Machine-learning estimates, not calculations

{"compound": "zircon-type hafnium(IV) silicate", "system": "complex of an O vacancy defect and Cl at the O position (Vac_O–Cl_O)", "method": "ML-estimated HSE06", "remark": "shallow levels aren't counted", "E(+3/+1) - E_VBM [eV]": 3.11}
{"compound": "beta-trisilicon tetranitride", "system": "complex of Si on the N site and Br at the N position (Si_N–Br_N)", "method": "ML-HSE06", "binding energy of the complex (neutral defects, positive = bound) [eV]": 1.54}
{"compound": "cubic boron monoarsenide", "space_group": "F-43m", "system": "complex of a K interstitial and a Fe interstitial (K_i–Fe_i)", "method": "surrogate HSE06", "remark": "shallow levels aren't counted", "E(+2/+1) - E_VBM [eV]": 0.47}
{"compound": "CdTe", "space_group": "F-43m", "system": "Ru migration by the interstitial mechanism, zinc-blende, charge +1", "method": "ML-r2SCAN", "migration barrier [eV]": 0.69}